Machine-learning estimates, not calculations

compound & functional & remark & work of separation [J/m²] \\
\hline
InGaP$_2$(100) [zincblende (110)] on a SrHfO$_3$(001) substrate & surrogate r²SCAN+rVV10 & - & 1.4 \\
Li(110) in contact with β-YF3-structured YF$_3$(111) & surrogate r²SCAN+rVV10 & this method failed a lab check: a work of adhesion's change between two substrates & 1 \\
Ag(111) in contact with Ti-ended 211 MAX-structured Ti$_2$SnC(0001) & surrogate r²SCAN+rVV10 & this method has passed no lab check, and failed one on pairs that react & 3.3 \\
YNi$_2$(110) on a MgTe(11$\bar{2}$0) substrate & surrogate r²SCAN+rVV10 & this method failed a lab check: work of separation & 1.4 \\
Tl(0001) in contact with zabuyelite-structured Li$_2$CO$_3$(001) & surrogate r²SCAN+rVV10 & this method failed a lab check: a work of adhesion's change between two substrates & 0.4 \\
ScB$_2$(10$\bar{1}$1) on a TbMg(100) substrate & surrogate r²SCAN+rVV10 & - & 2.6 \\
AgTaF$_6$(001) on a LiCl(100) substrate & surrogate r²SCAN+rVV10 & - & 0.5 \\
P63/mmc Mg(10-11) on Fm-3m SrF2(110) & surrogate r²SCAN+rVV10 & this method failed a lab check: work of separation & 0.5 \\